According to ML-r2SCAN+U, MgCoMnF6 (P312) has a splitting between the top valence band and the next same-spin band of 0.02 eV.

According to ML-DFT-r2SCAN, GdMnCu2O2S2 (P21/c, No. 14) has a splitting between the top valence band and the next same-spin band of 0.00 eV.

At the ML-r2SCAN+U level, Sc2CoIrO6 (P21/c, No. 14) shows a splitting between the top valence band and the next same-spin band of 0.00 eV.

At the ML-r2SCAN+rVV10 level, Rb6YMn3GaBi6Se18 (C2, No. 5) shows a splitting between the top valence band and the next same-spin band of 0.03 eV.